{"formula": "Hf2Co3", "sg": "Fdd2", "xc": "ML-r2SCAN", "ρ·λ [×10⁻¹⁶ Ω m²]": 23}
{"formula": "Sr2LaNi7Pt2", "sg": "R-3m", "xc": "ML-r2SCAN", "ρ·λ [×10⁻¹⁶ Ω m²]": 24}
{"formula": "La₄Sb₂PSe", "sg": "P2/m, no. 10", "xc": "ML-r2SCAN+rVV10", "ρ·λ [×10⁻¹⁶ Ω m²]": 32}
{"formula": "La2Fe2Sn", "sg": "P4/mbm", "xc": "ML-r2SCAN", "ρ·λ [×10⁻¹⁶ Ω m²]": 23}
{"formula": "FeCoNi₃", "sg": "P4/mmm, no. 123", "xc": "ML-r2SCAN", "ρ·λ [×10⁻¹⁶ Ω m²]": 7}
{"formula": "Ba6SbSe2I3", "sg": "C2/m", "xc": "ML-r2SCAN+rVV10", "ρ·λ [×10⁻¹⁶ Ω m²]": 34}
{"formula": "Sr₄CoSb₄Rh", "sg": "I4/mmm, no. 139", "xc": "ML-r2SCAN", "ρ·λ [×10⁻¹⁶ Ω m²]": 47}
{"formula": "AlGa₂SnTe₄", "sg": "P2/m, no. 10", "xc": "ML-r2SCAN+rVV10", "ρ·λ [×10⁻¹⁶ Ω m²]": 24}
{"formula": "Ag6AlGa5", "sg": "C2/m", "xc": "ML-r2SCAN", "ρ·λ [×10⁻¹⁶ Ω m²]": 10}
{"formula": "Au4Cu2Ga5", "sg": "C2/m", "xc": "ML-r2SCAN", "ρ·λ [×10⁻¹⁶ Ω m²]": 14}
{"formula": "Ta₃Ti₄Sn", "sg": "P4/mmm, no. 123", "xc": "ML-r2SCAN", "ρ·λ [×10⁻¹⁶ Ω m²]": 18}
{"formula": "GaSnBi₂", "sg": "I4/mmm, no. 139", "xc": "ML-r2SCAN+rVV10", "ρ·λ [×10⁻¹⁶ Ω m²]": 8}
{"formula": "Er10Lu2Sc3As6P9", "sg": "P-4m2", "xc": "ML-r2SCAN", "ρ·λ [×10⁻¹⁶ Ω m²]": 88}
{"formula": "URu₄Ge₂", "sg": "P4₂/mnm, no. 136", "xc": "ML-r2SCAN", "ρ·λ [×10⁻¹⁶ Ω m²]": 20}
{"formula": "Y₈Zn₂₁Ir₈Pt₃", "sg": "P3̄1m, no. 162", "xc": "ML-r2SCAN", "ρ·λ [×10⁻¹⁶ Ω m²]": 23}
{"formula": "La₇Co₉", "sg": "P6̄m2, no. 187", "xc": "ML-r2SCAN", "ρ·λ [×10⁻¹⁶ Ω m²]": 47}
{"formula": "BaCoUS3", "sg": "Cmcm", "xc": "ML-r2SCAN", "ρ·λ [×10⁻¹⁶ Ω m²]": 117}
{"formula": "ErHfSi4", "sg": "Cmcm", "xc": "ML-r2SCAN", "ρ·λ [×10⁻¹⁶ Ω m²]": 20}
{"formula": "Al2ZnPd", "sg": "P4/mmm", "xc": "ML-r2SCAN", "ρ·λ [×10⁻¹⁶ Ω m²]": 11}
{"formula": "Ti₅NbC₆", "sg": "C2/m, no. 12", "xc": "ML-r2SCAN", "ρ·λ [×10⁻¹⁶ Ω m²]": 16}
{"formula": "Y₂PtZn₃", "sg": "P6₃/mmc, no. 194", "xc": "ML-r2SCAN", "ρ·λ [×10⁻¹⁶ Ω m²]": 16}
{"formula": "HoCrCu", "sg": "P3", "xc": "ML-r2SCAN", "ρ·λ [×10⁻¹⁶ Ω m²]": 36}
{"formula": "NiTaGaC", "sg": "Immm, no. 71", "xc": "ML-r2SCAN", "ρ·λ [×10⁻¹⁶ Ω m²]": 17}
{"formula": "Ag₄In₂Ga", "sg": "P3m1, no. 156", "xc": "ML-r2SCAN", "ρ·λ [×10⁻¹⁶ Ω m²]": 12}